Estimates for ideal, clean interfaces

| Compound | Theory | Remark | Result |
|---|---|---|---|
| CaPtO3 (110) on Gd2Ti2O7 (110) | ML-r2SCAN+rVV10 | - | work of separation (WoS) 1.39 J/m² |
| P6/mmm ThNi2(10-11) on Fd-3m LuRh2(110) | ML-r2SCAN+rVV10 | - | work of separation (WoS) 3.6 J/m² |
| Co-terminated FeSi-structured CoSi (111)/Pd (001) interface | ML-r2SCAN+rVV10 | this method has passed no lab check, and failed one on pairs that react | interfacial cleavage energy 3.98 J/m² |
| TiSb2 (112) on FeP2 (010) | ML-r2SCAN+rVV10 | this method failed a lab check: work of separation | work of separation (WoS) 1.99 J/m² |
| Ti3B4 (001) on ScAuSn (110) | ML-r2SCAN+rVV10 | this method failed a lab check: work of separation | work of separation (WoS) 2.63 J/m² |
| CoPt (001) on RuAl2 (111) | ML-r2SCAN+rVV10 | this method failed a lab check: work of separation | work of separation (WoS) 3.4 J/m² |
| Ti2AlN (0001) on Mg2Si (111) | ML-r2SCAN+rVV10 | this method failed a lab check: work of separation | work of separation (WoS) 2.3 J/m² |
| Pnma Ni2Si(001) on P2/c ScTaO4(110) | ML-r2SCAN+rVV10 | this method failed a lab check: work of separation | work of separation (WoS) 1.38 J/m² |
| BaCu4S3 (010) on YSF (0001) | ML-r2SCAN+rVV10 | - | work of separation (WoS) 0.84 J/m² |
| RbO (001) on BaSnF6 (01-12) | ML-r2SCAN+rVV10 | - | work of separation (WoS) 0.44 J/m² |
| caesium chloride-structured RuSi (110)/Ni (001) interface | ML-r2SCAN+rVV10 | this method has passed no lab check, and failed one on pairs that react | interfacial cleavage energy 4.24 J/m² |
| 6H SiC(0001)B on P-3m1 ZrS2(0001) | ML-r2SCAN+rVV10 | - | work of separation (WoS) 0.72 J/m² |
| Pt2Ge (11-21) on CuAu3 (111) | ML-r2SCAN+rVV10 | - | work of separation (WoS) 2.36 J/m² |
| MoP (0001) on HoRh (110) | ML-r2SCAN+rVV10 | - | work of separation (WoS) 3.82 J/m² |
| Fm-3m KI(100) on R3m InSe(0001) | ML-r2SCAN+rVV10 | - | work of separation (WoS) 0.2 J/m² |
| ScAuSn (110) on GaAs (110) | ML-r2SCAN+rVV10 | - | work of separation (WoS) 1.4 J/m² |